Estimates from a network trained on simulations for real and hypothetical materials (not first-principles results).

[ML-DFT (r2SCAN)] Tl2PdBr6 [#225]: r2SCAN band gap without spin-orbit coupling = 0.56 eV
[ML-DFT (r2SCAN)] K2SiTe3O12 [#166]: r2SCAN band gap without spin-orbit coupling = 1.89 eV
[ML-DFT (r2SCAN)] SnCl4 (tin tetrachloride) [#14]: r2SCAN band gap without spin-orbit coupling = 3.76 eV
[ML-DFT (r2SCAN)] O24H16N2 [#5]: r2SCAN band gap without spin-orbit coupling = 2.19 eV
[ML-DFT (r2SCAN)] Li2ZnSiTe2S2 [#42]: r2SCAN band gap without spin-orbit coupling = 1.57 eV
[ML-DFT (r2SCAN)] La2MgSnO6 [P21/c]: r2SCAN band gap without spin-orbit coupling = 4.84 eV
[ML-DFT (r2SCAN)] HgMg(SeCN)4 [#82]: r2SCAN band gap without spin-orbit coupling = 2.74 eV
[ML-DFT (r2SCAN)] Cs5SiAs3P [#2]: r2SCAN band gap without spin-orbit coupling = 0.88 eV
[ML-DFT (r2SCAN)] AgS2I [#12]: r2SCAN band gap without spin-orbit coupling = 0.42 eV
[ML-DFT (r2SCAN)] Sr2MgTl3ZnF11 [#194]: r2SCAN band gap without spin-orbit coupling = 4.67 eV
[ML-DFT (r2SCAN)] RbMgSb [#129]: r2SCAN band gap without spin-orbit coupling = 1.61 eV
[ML-DFT (r2SCAN)] MgHf(BO3)2 [R-3]: r2SCAN band gap without spin-orbit coupling = 5.77 eV
[ML-DFT (r2SCAN)] RbKSnS3 [#12]: r2SCAN band gap without spin-orbit coupling = 2.70 eV
[ML-DFT (r2SCAN)] Li2InAlTe4 [#82]: r2SCAN band gap without spin-orbit coupling = 2.18 eV
[ML-DFT (r2SCAN)] Cs8Mg2ICl11 [#65]: r2SCAN band gap without spin-orbit coupling = 4.61 eV
[ML-DFT (r2SCAN)] Ga2HfO5 [#9]: r2SCAN band gap without spin-orbit coupling = 3.83 eV